Machine-learning estimates (not first-principles results)

Formula  Space group  Functional  Remark  Result
RbZnInF6  C2/c  ML-r2SCAN  -  hole density of states mass 21 m_e
K2Li4Tc3F24  #64  ML-r2SCAN shifted to the HSE06 gap  -  onset of direct absorption at 1 per μm 1.8 eV
La2AlRhO6  R-3  ML-r2SCAN  -  density 7.2 g/cm³
Na3La6B3Se12O50  #14  ML-r2SCAN + spin-orbit coupling  -  conduction spin splitting 0 meV
interface of Si1−xSnx (x = 0.0625) with Si1−xGex (x = 0.1875), coherently strained to (110)-oriented Si0.75Ge0.25  -  ML-HSE06 + spin-orbit coupling  -  predicted first layer's gap 0.9 eV
Zr6Cu3Te8IrS12  #15  ML-r2SCAN+rVV10  -  formation energy with spin-orbit coupling -1.1 eV/atom
Pr2Ir7B3  P6/mmm  ML-r2SCAN  -  mean interband ε2 from 800 to 2500 nm 51
Ta-terminated Ta2B (001) (CuAl2 type) covered by Al (111)  -  ML-r2SCAN+rVV10  this method failed a lab check  contact angle 1 degrees